Surrogate-model predictions

We ran surrogate r2SCAN+rVV10 on Fm-3m Pd(111) on Pnma Ni2Si(100) and found that its work of separation is 4.2 J m⁻².